Surrogate-model predictions

formula; symmetry; case; method; result
diamond cubic silicon; No. 227; Au_Si–Nᵢ complex; estimated HSE06; binding energy E_b ((Au_Si-Nᵢ)⁺ from Au_Si⁰ + Nᵢ⁺, positive means attraction) 1.1 eV
hafnium oxide; No. 14; migration of the chromium interstitial, monoclinic, q = +2; ML-r2SCAN; migration barrier 2.91 eV